Machine-learning estimates, not calculations

α-Al2O3, N_O-Sb_Al complex; ML-estimated HSE06 (remark: shallow levels aren't counted); location of ε(+5/+4) above the valence band edge: 0.24 eV
zinc-blende ZnS [F-43m], nearest-neighbor pair of interstitial C and Li on the Zn site; estimated HSE06; energy gain upon Li_Zn(-1) + C_i(+1) → Li_Zn–C_i(0): 1.06 eV
zinc-blende GaAs, complex of one P atom in place of a host Ga atom and the Sc-on-Ga substitution at nearest-neighbour separation; ML-HSE06; binding energy (positive if they attract) (Fermi level at the conduction band's bottom): 0.22 eV
Ga2O3 [C2/m], Cu hopping via vacancies, β-phase, on Ga's site, paired with a vacancy of Ga, charge -5; estimated r2SCAN; diffusion barrier: 1.8 eV
monoclinic ZrO2, La_Zr-V_Zr complex; ML-estimated HSE06; complex binding energy, La_Zr(0) + v_Zr(0) → La_Zr–v_Zr(0): 1.32 eV
monoclinic HfO2, Al_Hf-V_Hf pair; ML-predicted HSE06 (remark: shallow levels aren't counted); transition level above valence band (-1/-3): 2.05 eV
bixbyite In2O3 [Ia-3], B at an In site next to W on the In site; ML-predicted HSE06; binding energy (positive if they attract) (B_In(0) + W_In(+3) → B_In–W_In(+3)): 0.6 eV
GaP [F-43m], B hopping via vacancies, zinc-blende, on Ga's site, paired with a vacancy of Ga, charge -3; estimated r2SCAN; activation energy for migration: 2.38 eV
wurtzite GaN, one C atom in place of a host Ga atom adjacent to Ta occupying one Ga site; estimated HSE06; binding energy with pair and constituents neutral: 1.12 eV
2H-AlN, complex of substitutional As on the N site and one Na atom in place of a host Al atom at nearest-neighbour separation; ML-predicted HSE06; binding energy (positive if they attract) (As_N(+2) + Na_Al(+1) → As_N–Na_Al(+3)): 4.35 eV
InGaZnO4 [P2/m], nitrogen in place of one oxygen atom next to a niobium atom occupying a zinc site, an ordered alloy; ML-HSE06; E_B (neutral): 1.81 eV
4H-SiC, Sb on Si's site next to Ti on Si's site; surrogate HSE06; complex binding energy with E_F at mid-gap: 0 eV
β-Si3N4, complex of calcium in place of one silicon atom and tin replacing a silicon atom; surrogate HSE06 (remark: shallow levels aren't counted); energy of the -1/-2 transition above the valence band top: 1.96 eV
HfZrO4 [Pc], beryllium at a hafnium site next to an yttrium atom occupying a hafnium site, an ordered alloy; ML-HSE06; binding energy of the pair in charge state 0: 1.13 eV
silicon, substitutional Bi on the Si site directly beside one Na atom in an interstitial position; ML-predicted HSE06; binding energy (positive if they attract) (between neutral defects): 0.18 eV
sinoite (Si2N2O), O on N's site next to a vacancy of O; estimated HSE06 (remark: shallow levels aren't counted); energy of the -2/-3 transition above the valence band top: 6.33 eV
rutile SnO2, Hf at a Sn site next to a Mn interstitial; estimated HSE06 (remark: shallow levels aren't counted); +1/0 charge-state transition energy above the VBM: 2.75 eV
Sc2O3 [Ia-3], migration of interstitial bismuth, bixbyite, charge +5; estimated r2SCAN; kinetic barrier to long-range diffusion: 2.43 eV
zinc-blende AlAs [F-43m], Sb at an Al site beside B at an Al site; surrogate HSE06; binding energy (Fermi level at mid-gap): 0.15 eV
CdTe, Re_Cd bound to a nearest-neighbour Cd vacancy in charge state +1, zinc-blende; estimated HSE06; rate-limiting migration barrier: 1.9 eV
hexagonal La2O3, P on La's site next to P on O's site; estimated HSE06 (remark: shallow levels aren't counted); ε(-1/-3) above the valence band maximum: 4.53 eV
bixbyite Y2O3, F on O's site next to Mo on Y's site; ML-predicted HSE06; binding energy for F_O(-1) + Mo_Y(-1) → F_O–Mo_Y(-2): 0.77 eV
B1 MgO, extra Cl atom between lattice sites immediately neighbouring a vacancy left by a missing Mg atom; ML-HSE06; binding energy (positive if they attract) (v_Mg(-2) + Cl_i(-1) → v_Mg–Cl_i(-3)): 0.11 eV
rutile TiO2, F_O-Cu_i complex; estimated HSE06 (remark: shallow levels aren't counted); +3/+2 ionization level above the VBM: 1.59 eV